## LaAl7Ag8Te2S14 in C2/c, temp. 300 K
ML-DFT-r2SCAN results
isotopically pure lattice thermal conductivity: 0.5 W/(m·K)